Approximate values from a learned model for known or invented materials (not simulated directly)

monoclinic CsNi(CO$_3$)$_2$ in C2/c; ML-r²SCAN+U; compressional wave velocity: 4.64 km/s
monoclinic SmRhSi$_3$ in Pm; ML-r²SCAN; compressional wave velocity: 5.74 km/s